O₄PbW (space group I4₁/a, tetragonal), (100)-oriented surface by ML-r2SCAN+U => surface energy 0.4 J m-2
Rb2BeTe2 (space group Ibam), (110) surface by ML-r2SCAN+rVV10 => surface energy 0.3 J m-2
Cu₂LaSb₂ (space group P2₁/m, monoclinic), (101)-oriented surface by ML-r2SCAN+rVV10 => surface energy 0.9 J m-2
Ba₃O₉Pb₅Ra₂S₆ (space group R3̄, rhombohedral), (0001)-oriented surface by ML-DFT (r2SCAN) => surface energy 0.3 J m-2
La₂NiZn (space group P2₁/m, monoclinic), (102̄)-oriented surface by ML-r2SCAN+rVV10 => surface energy 1.0 J m-2
ordered Sn₀.₂₅Ge₀.₂₅Si₀.₅ (space group Pna2₁, orthorhombic), (010)-oriented surface by ML-DFT (r2SCAN) => surface energy 1.0 J m-2
GeLiO₅P (space group Cmce, orthorhombic), (001)-oriented surface by ML-DFT (r2SCAN) => surface energy 1.0 J m-2
CSnTi₃ (space group Pm3̄m, cubic), (111)-oriented surface by ML-DFT (r2SCAN) => surface energy 2.0 J m-2
Pd₄RhZn₅ (space group P4/mmm, tetragonal), (110)-oriented surface by ML-DFT (r2SCAN) => surface energy 1.5 J m-2
CaNi₂P₂Se₈ (space group P1̄, triclinic), (011̄)-oriented surface by ML-r2SCAN+U => surface energy 0.1 J m-2
Ni2Cu5Al5 (space group Cmmm), (130) surface by ML-DFT (r2SCAN) => surface energy 1.7 J m-2
B₂Fe₂Sr (space group Fddd, orthorhombic), (111)-oriented surface by ML-DFT (r2SCAN) => surface energy 1.2 J m-2
Cu7Te3Au14 (space group Immm), (103) surface by ML-DFT (PBEsol) => surface energy 0.8 J m-2
SbSnTe₂Y₄ (space group P2/m, monoclinic), (101̄)-oriented surface by ML-r2SCAN+rVV10 => surface energy 0.7 J m-2
GeHfK₂O₁₁TeTm₂ (space group Fm3̄m, cubic), (100)-oriented surface by ML-DFT (r2SCAN) => surface energy 1.2 J m-2
BaRh4Ga2 (space group Pnma), (001) surface by ML-DFT (r2SCAN) => surface energy 1.1 J m-2